| Formula | Space group | Method | Distance to the next valence band [eV] |
|---|---|---|---|
| Rb2GaAs3O10 | P21/c | ML-r2SCAN meta-GGA | 0.000 |
| MoSeS$_3$Cl | P$\bar{1}$ | ML-r2SCAN+rVV10 | 0.221 |
| Cs$_4$NaCuO$_2$S | P4/mmm | ML-r2SCAN+rVV10 | 0.002 |
| Al5C3P | P63mc | ML-r2SCAN meta-GGA | 0.000 |